Properties predicted by machine learning (not calculations).

Al [Pm-3n], dilute Co solute by ML-r2SCAN → dissolution energy from the elemental solute -0.92 eV